Machine-learning estimates, not calculations

Ti2InN(0001) grown on strontium orthotitanate (001) by ML-r²SCAN+rVV10 (remark: this method failed a lab check: work of separation) -> work of separation 1.21 J/m²
cobalt aluminide (110) in contact with zirconium carbide (001) by ML-r²SCAN+rVV10 (remark: this method has passed no lab check, and failed one on pairs that react) -> work of separation 2.58 J/m²
niobium arsenide (001) grown on pentavanadium trisilicide (100) by ML-r²SCAN+rVV10 -> work of separation 5.95 J/m²
indium(110) grown on tungsten disilicide (101) by ML-r²SCAN+rVV10 -> work of separation 1.59 J/m²
Fm-3m NbC(100) on Fm-3m InTe(111) by ML-r²SCAN+rVV10 -> work of separation 0.91 J/m²
potassium telluride (111) grown on hexagonal cadmium sulfide (11-20) by ML-r²SCAN+rVV10 -> work of separation 0.44 J/m²
ZrRh3(110) grown on titanium diantimonide (112) by ML-r²SCAN+rVV10 -> work of separation 3.68 J/m²
lithium triborate (100) grown on calcium cyanamide (01-12) by ML-r²SCAN+rVV10 -> work of separation 1.06 J/m²
P63/mmc Co(10-11) on C2/c ZnSiO3(110) by ML-r²SCAN+rVV10 (remark: this method failed a lab check: work of separation) -> work of separation 1.54 J/m²
rhodium(001) in contact with nickel disilicide (110) by ML-r²SCAN+rVV10 (remark: this method has passed no lab check, and failed one on pairs that react) -> work of separation 4.71 J/m²
dimolybdenum nitride (001) grown on copper germanide (001) by ML-r²SCAN+rVV10 -> work of separation 2.63 J/m²
Ir2Si(001) grown on neodymium oxyselenide (01-11) by ML-r²SCAN+rVV10 (remark: this method failed a lab check: work of separation) -> work of separation 1.49 J/m²